According to ML-r2SCAN+rVV10, 2H-AgAlO2 (10-10)/rhombohedral MgAl2Se4 (0001) has an interfacial dipole energy of 0.09 eV.

At the ML-HSE06+D3 level, KNbSBr4 [C2, monoclinic] shows a predicted smallest direct gap of 2.77 eV.

According to ML-r2SCAN+rVV10, Ba3SnO [Pm-3m, cubic] has a mean vibrational frequency of 110 cm-1.

According to ML-r2SCAN meta-GGA, CaScAl3O7 [Cc, monoclinic] has an average ħω_LO of 65.9 meV.